Machine-learning estimates, not calculations

crystal, space group, system, method, result
2H-WS2, P63/mmc, Cl on S's site next to interstitial Ni, ML-predicted DFT-HSE06, "binding energy (Cl_{S}× + Niᵢ× ⇌ (Cl_{S}-Niᵢ)×, energy released on pairing) 0.08 eV"
4H-SiC, -, C-on-Si antisite defect complexed with an interstitial vanadium atom, surrogate DFT-HSE06, "binding energy (neutral defects, energy released on pairing) 1.89 eV"
zinc-blende BN, -, Ag_{B}–Be_{B} pair, estimated DFT-HSE06, "binding energy (Ag_{B}• + Be_{B}′ + h⁺ ⇌ (Ag_{B}-Be_{B})•, energy released on pairing) 1.13 eV"
diamond-cubic Ge, Fd3̄m, Al_{Ge}–Cl_{Ge} pair, ML-predicted DFT-HSE06, "binding energy (Al_{Ge}′ + Cl_{Ge}••• ⇌ (Al_{Ge}-Cl_{Ge})••, energy released on pairing) 1.51 eV"
alpha-quartz SiO2, P3221, N on O's site next to interstitial Cu, ML-DFT-HSE06, "binding energy (N_{O}× + Cuᵢ•• ⇌ (N_{O}-Cuᵢ)••, energy released on pairing) 0.68 eV"
ZrSiO₄, I4₁/amd, Y_{Si}–Feᵢ pair, estimated DFT-HSE06, "binding energy (Y_{Si}′ + Feᵢ× ⇌ (Y_{Si}-Feᵢ)′, energy released on pairing) 0.37 eV"
tetragonal GeO₂, -, Ca_{Ge}–S_{O} pair, surrogate DFT-HSE06, "binding energy (neutral defects, energy released on pairing) 1.89 eV"
zinc-blende Si₀.₅Ge₀.₅, F4̄3m, "Sb_{Si}–Zn_{Si} pair, ordered alloy structure", ML-predicted DFT-HSE06, "binding energy (E_F at the CBM, energy released on pairing) 0.58 eV"
GaSb-I, -, Al_{Ga}–v_{Ga} pair, ML-estimated DFT-HSE06, "binding energy (E_F at the VBM, energy released on pairing) 0.07 eV"
HfZrO4, Pc, "Si on Hf's site next to interstitial Cu, an ordered alloy", surrogate DFT-HSE06, "binding energy (Si_{Hf}× + Cuᵢ•• ⇌ (Si_{Hf}-Cuᵢ)••, energy released on pairing) 1.15 eV"
HfSiO₄, I4₁/amd, Y_{Hf}–Niᵢ pair, ML-predicted DFT-HSE06, "binding energy (Y_{Hf}′ + Niᵢ•• ⇌ (Y_{Hf}-Niᵢ)•, energy released on pairing) 1.01 eV"
beta-Ga₂O₃, -, As_{O}–La_{Ga} pair, ML-predicted DFT-HSE06, "binding energy (Fermi level at the host's own trapped hole's level, energy released on pairing) 0.22 eV"
zinc-blende GaAs, F-43m, O on As's site next to W on Ga's site, estimated DFT-HSE06, "binding energy (E_F at midgap, energy released on pairing) 0.81 eV"
Si₂N₂O, Cmc2₁, C_{N}–Ta_{Si} pair, surrogate DFT-HSE06, "binding energy (C_{N}′ + Ta_{Si}• ⇌ (C_{N}-Ta_{Si})×, energy released on pairing) 1.37 eV"
cubic Y₂O₃, -, Al_{Y}–Se_{O} pair, ML-DFT-HSE06, "binding energy (Al_{Y}× + Se_{O}× ⇌ (Al_{Y}-Se_{O})×, energy released on pairing) 1.16 eV"
wurtzite GaN, P6₃mc, Be_{Ga}–Naᵢ pair, ML-DFT-HSE06, "binding energy (neutral defects, energy released on pairing) 3.64 eV"
zinc-blende ZnTe, -, O_{Te}–Niᵢ pair, ML-predicted DFT-HSE06, "binding energy (O_{Te}× + Niᵢ•• ⇌ (O_{Te}-Niᵢ)••, energy released on pairing) 0.19 eV"
monoclinic ZrO2, P21/c, Mn on Zr's site next to N on O's site, ML-DFT-HSE06, "binding energy (neutral defects, energy released on pairing) 1.15 eV"
bixbyite In2O3, Ia-3, Nb on In's site next to Si on In's site, surrogate DFT-HSE06, "binding energy (neutral defects, energy released on pairing) -0.08 eV"
CuAu-I ordered InGaAs2, P-4m2, "Zr on Ga's site next to interstitial Cr, an ordered alloy", ML-estimated DFT-HSE06, "binding energy (Zr_{Ga}• + Crᵢ• + e⁻ ⇌ (Zr_{Ga}-Crᵢ)•, energy released on pairing) 0.01 eV"
diamond cubic Si, -, Clᵢ–Hᵢ pair, ML-estimated DFT-HSE06, "binding energy (Clᵢ• + Hᵢ′ ⇌ (Clᵢ-Hᵢ)×, energy released on pairing) 1.72 eV"
wurtzite ZnO, P6₃mc, Mg_{Zn}–Zr_{Zn} pair, ML-predicted DFT-HSE06, "binding energy (Mg_{Zn}× + Zr_{Zn}•• ⇌ (Mg_{Zn}-Zr_{Zn})••, energy released on pairing) 0.02 eV"
HfO2, Pca21, interstitial K next to interstitial Ni, ML-DFT-HSE06, "binding energy (Fermi level at the host's own trapped hole's level, energy released on pairing) -0.5 eV"
tetragonal rutile SnO₂, -, Mo_{Sn}–Niᵢ pair, ML-predicted DFT-HSE06, "binding energy (Mo_{Sn}× + Niᵢ× ⇌ (Mo_{Sn}-Niᵢ)×, energy released on pairing) 0.51 eV"